Learned estimates of DFT results (not first-principles results)

[ML-r2SCAN+rVV10] hexagonal palladium monotelluride (0001) on a rhombohedral barium hexafluorosilicate (10-10) substrate (remark: this method failed a lab check): work of separation = 0.27 J/m²